Estimates, from a fitted model

Columns: ML-estimated Debye θ [K]; ML-estimated volume per atom [Å³]
LaPdSb2: 230 25.3
BaIr4Sb10Sn2: 250 24.4
Zr0.2Nb4.57Te4: 260 22.3
IrP: 340 14.25
Na2Cr2GaBr3Cl8: 180 26.0
Sc9Ti3O2: 410 19.00
PdFe3C: 360 11.20
DyCu4Mn8: 370 14.42
CeAlCo: 270 18.85
Fe0.8Dy0.2Ni3: 420 12.02
Sr5Ga4Bi5: 170 31.5
BiGaS5Sr2: 250 24.7
ErOs2: 270 17.55
Zn2Ge [Fm-3m, no. 225]: 310 17.94
SmFe0.54Ru0.46AsO0.85F0.15: 310 16.79
CrSeCl: 250 21.4